Estimates, from a fitted model

ML-estimated average volume per atom [Å³ per atom]
B$_2$TePC$_4$O$_6$ = 16.14
Si$_6$Mn$_2$O = 13.38
Mn$_2$N$_3$Ta = 10.58
Na$_3$GeSe$_3$ = 25.4
KTaNiO4 = 13.72
CsBS2 = 29.4
GdCu6ClO7 = 13.03
Sr$_3$Mg$_6$B$_2$Mo$_2$Rh = 22.1
Fe$_2$Sb$_2$O$_9$ = 11.03
Na$_3$TiBr$_{0.2}$Cl$_{5.8}$ = 23.9
BaNi$_5$Sn = 16.08
AgCdFeBr6 = 28.8
Ni2H4Ru = 6.86
Mg$_{0.08}$Cu$_{0.92}$Ti$_2$O$_5$ = 11.04
CaCo$_4$Te$_4$F$_2$O$_{12}$ = 13.73
NaGdTe$_4$ [P4/nbm] = 31.5
Y$_2$Pt = 25.0
CeH3Ru3O6 = 9.93
Gd$_4$BC$_2$Cl$_3$ = 19.74
CuBH$_4$BrO$_4$ = 10.43
GaTe$_4$W$_4$Se$_4$ = 23.3
CaNi(PS4)F = 19.41
BaCaSi = 32.8
Ba$_3$Cu$_3$V$_4$O$_{16}$ = 14.17
LaSm$_3$In$_2$Se$_9$ = 25.6
KPW$_2$O$_8$ = 14.41
Y$_4$GaAlS$_9$ = 21.8
Mg$_{3.9}$Fe$_{0.1}$Nb$_2$O$_9$ = 10.78
Cs$_2$TiV$_2$O$_8$ = 17.40
SrYbSi2Ga2O2N5 = 12.41
RbYbCS3F2 [Pnma] = 20.8
Zr$_4$AlC$_3$ = 15.07